All results below come from a machine-learned surrogate that estimates what the named method would give; none is a calculation or measurement. Some random noise has been added.

If ML-predicted r2SCAN is used for Cu at an interstitial site in the interfacial region of VSi2/Ge(111) (remark: an idealized interface), the resulting dopant segregation energy is -1.6 eV.
ML-predicted HSE06 | the Ga_Si substitutional defect with B substituting for Ge as its nearest neighbour in SiGe | pair binding energy (energy of the isolated neutral defects minus that of the neutral pair) | about 0.4 eV
The entry for an interstitial H atom held at a cluster of four Al substituted next to a vacancy in germanium records the ML-predicted HSE06 interstitial detachment energy (cost of moving the added interstitial far from the cluster, all species neutral) as about 2.01 eV.
Note that the ML-predicted r2SCAN solute segregation energy (energy with the dopant at its preferred interface site less that with it in the semiconductor) for the Zr_i defect at the PdGa/Si(110) interface (remark: an idealized interface) is -2.37 eV.
Estimated defect-pair binding energy for a single Bi atom replacing Ge and one Zr atom in place of a host Ge atom on neighbouring sites in SiGe, ordered as zinc blende (the real alloy is random) (remark: all defects neutral) (ML-predicted HSE06): 0.91 eV.
Within the ML-predicted HSE06 approximation, the interstitial trapping energy (energy before capture minus energy after, neutral charge states throughout) for an interstitial Na atom added to a complex of one vacancy and one Al on adjoining lattice sites in Ge (Fd-3m) takes the value 1.9 eV.
The value we adopt for the ML-predicted r2SCAN segregation energy (minimum dopant energy over interface sites minus its energy within the semiconductor) of substitutional Ge on the Si site at the Si(110) face beneath a layer of Os (hcp) (remark: an idealized interface) is 0.4 eV.
For a system consisting of the Au_Si substitutional defect and Cl substituting for O on neighbouring sites in Si2N2O, the ML-predicted HSE06 neutral binding energy (referenced to the two isolated neutral defects, positive if pairing is favoured) is 5.8 eV.
For the TiN(001)/WC-ended W2C(110) (ζ-Fe2N structure) interface after the addition of Zr at a coverage of 1/3 ML (remark: this method has passed no lab check, and failed one on pairs that react), ML-predicted r2SCAN+rVV10 gives the impurity-modified work of separation as 2.0 J/m².
The entry for the defect in Ge made by adding interstitial Ta to a complex of one vacancy and two Mg on adjoining lattice sites (remark: all defects neutral) records the ML-predicted HSE06 binding energy of the added interstitial as 1.81 eV.
[ML-predicted HSE06] The neutral complex binding energy for Mo at an interstitial site immediately neighbouring substitutional C on the O site in bixbyite Y2O3 is 5.7 eV.
The predicted energy of segregation (dopant at the optimal interface site minus dopant in the semiconductor) for the Al-on-Ge substitution at the buried interface of Pt2Ge (Fe2P type)-covered Ge(111) (remark: an idealized interface), using ML-predicted r2SCAN, is -1.46 eV.
Method: ML-predicted r2SCAN+rVV10; property: relaxed separation work (lower of the values for leaving the impurity on the film or on the substrate); structure: an overlayer of W(110) on NbN(110) (rock salt structure) with a sheet density of 6.1e14 C atoms per cm² at the buried interface (remark: this method has passed no lab check, and failed one on pairs that react); value: 4.1 J/m2.
In the ML-predicted HSE06 description of Ta substituting for Si and one Mg atom in place of a host Ge atom in adjacent positions in the SiGe, ordered as zinc blende (the real alloy is random) lattice, the binding energy (neutral pair relative to its separate neutral parts, positive if bound) is about 2.8 eV.
